# Predictions of a model fitted to DFT for real and hypothetical materials

Formula; Space group; Theory; Remark; Result
KTaO3/SrxPb1−xSnO3 (x = 0.5) heterojunction (substrate: PrScO3(001)); -; an ML model of a dielectric-dependent hybrid with spin–orbit coupling; this method failed a lab check; conduction-band offset (Sr0.5Pb0.5SnO3 minus KTaO3) 0.1 eV
a-Zr0.8Be0.2O1.8 in contact with InGaAs2; -; ML-r²SCAN with hybrid band edges; "a learned potential made the glass; this method failed a lab check"; electron barrier height 2.5 eV
Cd3Zn4Tl4Se12; P1; ML-DD-r²SCANH with spin-orbit coupling; -; estimated band gap 1.1 eV
Rb7UTe4AuSe8; I41md; ML-r²SCAN+rVV10; -; hole effective mass mh* 3.2 m_e